Estimated by a model fitted to DFT

Cmcm Nb2B3(010) on Pm-3m RbHgF3(110) / surrogate r2SCAN+rVV10 (remark: this method failed a lab check: work of separation) / work of separation: 3.13 J/m2
TaAs(103) (I41md)/GaBO3(10-11) (R-3c) interface / surrogate r2SCAN+rVV10 (remark: this method failed a lab check: work of separation) / work of separation: 0.73 J/m2
Pt2B(0001) (P63/mmc)/Nb3Sn(110) (Pm-3n) interface / surrogate r2SCAN+rVV10 / work of separation: 4.69 J/m2
Ru(0001) (P63/mmc)/Sr3SiO(100) (Pnma) interface / surrogate r2SCAN+rVV10 (remark: this method failed a lab check: work of separation) / work of separation: 2.04 J/m2
NiSi(111) (Pnma)/Fe3Al2Si4(001) (Cmcm) interface / surrogate r2SCAN+rVV10 / work of separation: 3.79 J/m2
Pm-3m Ba3SnO(100) on Pm-3m YAg(100) / surrogate r2SCAN+rVV10 / work of separation: 1.53 J/m2
Pd2B(101) (Pnnm)/Re(10-11) (P63/mmc) interface / surrogate r2SCAN+rVV10 / work of separation: 4.72 J/m2
CaO(100) (Fm-3m)/BaS3(100) (P-421m) interface / surrogate r2SCAN+rVV10 / work of separation: 0.42 J/m2
TiAl(110) (P4/mmm)/Ni3Sn4(20-1) (C2/m) interface / surrogate r2SCAN+rVV10 / work of separation: 2.66 J/m2
Fd-3m PrPt2(100) on Cmc21 BaZnF4(010) / surrogate r2SCAN+rVV10 (remark: this method failed a lab check: work of separation) / work of separation: 0.88 J/m2
CaTi2O4(010) (Cmcm)/Ti2AlN(0001) (P63/mmc) interface / surrogate r2SCAN+rVV10 / work of separation: 4.28 J/m2
P63/m Si3N4(0001) on P-3m1 Nd2O3(0001) / surrogate r2SCAN+rVV10 / work of separation: 3.08 J/m2